Machine-learning estimates, not calculations

ML-estimated r2SCAN+rVV10 predicts that Co₂FeGa(111) [Fm-3m] grown on Ta₂C(0001) [P-3m1] has an ideal work of separation of 5.39 J/m^2.

ML-estimated r2SCAN+rVV10 predicts that RuAl(110) on La-ended La2SiO5(010) (X1 oxyorthosilicate structure) (remark: this method failed a lab check: a work of adhesion's change between two substrates) has an ideal work of separation of 1.19 J/m^2.

ML-estimated r2SCAN+rVV10 gives R-3m Bi3Se4(0001) on R-3m CaCN2(01-12) (remark: this method failed a lab check: work of separation) an ideal work of separation of 0.29 J/m^2.

ML-estimated r2SCAN+rVV10 predicts that WN(10-10) [P-6m2] grown on CuI(10-10) [P6₃mc] (remark: this method failed a lab check: work of separation) has an ideal work of separation of 0.69 J/m^2.

ML-estimated r2SCAN+rVV10 gives HfN(100) [Fm-3m] grown on BaCl₂(100) [Pnma] (remark: this method failed a lab check: work of separation) an ideal work of separation of 0.7 J/m^2.

ML-estimated r2SCAN+rVV10 gives CoSi₂(111) [Fm-3m] grown on Co(0001) [P6₃/mmc] an ideal work of separation of 3.96 J/m^2.

ML-estimated r2SCAN+rVV10 gives P-62m Pd2Si(11-21) on I4/mmm Li2CN2(101) (remark: this method failed a lab check: work of separation) an ideal work of separation of 0.85 J/m^2.

ML-estimated r2SCAN+rVV10 predicts that Fddd TiSi2(010) on Pm-3m YMg(110) has an ideal work of separation of 2.5 J/m^2.

ML-estimated r2SCAN+rVV10 predicts that Ba₂BiSbO₆(01-12) [R-3] grown on KMnF₃(100) [Pm-3m] has an ideal work of separation of 1.44 J/m^2.

ML-estimated r2SCAN+rVV10 predicts that Be(10-11) [P6₃/mmc] grown on NiAs(10-10) [P6₃/mmc] has an ideal work of separation of 1.94 J/m^2.

ML-estimated r2SCAN+rVV10 gives Er(0001) [P6₃/mmc] grown on MoB(001) [I4₁/amd] an ideal work of separation of 3.76 J/m^2.

ML-estimated r2SCAN+rVV10 gives YB₄(100) [P4/mbm] grown on Hf₅Ge₃(0001) [P6₃/mcm] an ideal work of separation of 3.97 J/m^2.